Estimated by a model fitted to DFT

[surrogate r2SCAN] Sc2O3 [Ia-3], vacancy-assisted Br on O sites (with V_O) carrying total charge -1, bixbyite: migration energy = 3.28 eV
[ML-estimated r2SCAN] bixbyite In2O3, interstitially diffusing Mo in the +6 charge state: migration barrier = 1.69 eV
[surrogate HSE06] GaN [P63mc], interstitial W diffusion, wurtzite, charge 0: migration barrier = 1.82 eV
[estimated r2SCAN] TiSi2 [Fddd], vacancy-mediated nitrogen diffusion, C54, on Si's site, paired with a vacancy of Si: migration barrier = 1.17 eV
[ML-predicted r2SCAN] Si [Fd-3m], interstitial nitrogen diffusion, diamond-cubic, charge 0: activation energy for migration = 1.01 eV
[ML-predicted HSE06] SiGe, ordered as zinc blende (the real alloy is random), interstitial Co atoms in the 0 charge state: migration barrier = 0.37 eV
[ML-r2SCAN] SiC [F-43m], N migration by the vacancy mechanism, 3C, on Si's site, paired with a vacancy of Si, charge -1: long-range migration barrier = 5.75 eV
[ML-predicted HSE06] zinc-blende CdTe, interstitial Zr in charge state +3: diffusion barrier = 1.42 eV